Approximate values: calculated results with some random noise added.

Approximate r2SCAN+rVV10 with HSE06 band edges puts the hole barrier from the lower sheet into the upper for a PtS2/ZrSeS heterobilayer (remark: this method failed a lab check: barrier for holes) at 0.4 eV.
Using approximate r2SCAN (VASP, relaxed, k points: 4, spin orbit: False), we find that the segregation energy from the bulk for the Sb-for-Si substitution at plane 2, site 1 (4-fold coordinated by Si) in a-Pt0.50Si0.50-on-Si contact sample 4 is -0.93 eV.
For a system consisting of a WS2/ZnPS3 heterobilayer, the approximate r2SCAN+rVV10 with HSE06 band edges electron barrier from the lower sheet into the upper is about -0.5 eV.
Estimated hole barrier from the first layer into the second for the interface of β-AlGaO3 with β-AlInxGa1−xO3 (x = 0.25), coherently strained to (−201)-oriented β-AlIn0.25Ga0.75O3 (remark: this method failed a lab check: barrier for holes) (approximate dielectric-dependent hybrid + SOC): -0.15 eV.
For a system consisting of the Cu interstitial at the interface between the Si layer and the underlying Si0.75Ge0.25(001) (0.83×10¹⁴ per cm²) (remark: the alloy is an ordered stand-in), the approximate r2SCAN segregation energy (from the interior of Si) is about -0.1 eV.
The approximate r2SCAN+rVV10 with HSE06 band edges prediction for the hole barrier from the lower sheet into the upper of a MoSTe/ZrSe2 heterobilayer (remark: unreliable, as it has next to no gap; this method failed a lab check: barrier for holes) is about -0.88 eV.
Here the energy relative to the main interface site (in place of As, in the second atomic layer of GaAs) for S replacing As at the interface between In0.25Ga0.75As and the GaAs(001) substrate (1.56×10¹⁴ per cm²) is given by approximate r2SCAN as about 0.2 eV.
In the approximate r2SCAN description of the crystalline W3MoN4/ZrO2 interface, with 2 O/nm² at the interface (remark: a learned potential made the glass), the unrelaxed work of separation is about 3.24 J/m².
Entry for B solute in Ni at 500 K: approximate r2SCAN segregation energy at the deepest site = -2.20 eV.
Property: binding energy (positive if they attract) (between neutral defects); system: the Ge_Ga–Fe_Ga pair in wurtzite gallium(III) nitride; approximate HSE06 value: 0.9 eV.
The value we adopt for the approximate r2SCAN+rVV10 with HSE06 band edges valence offset (film less substrate) of P63/mmc MoS2(0001) on Pnma PbBr2(001) is 1.90 eV.
[approximate r2SCAN] The partition energy (inside In0.25Ga0.75As less inside GaAs) for Zn in place of Ga or In at the interface of In0.25Ga0.75As on GaAs(001) (1.56×10¹⁴ per cm²) is -0.08 eV.
Note on Zn solute in Pd at 900 K: free energy of segregation to grain boundaries with approximate r2SCAN is -0.1 eV.
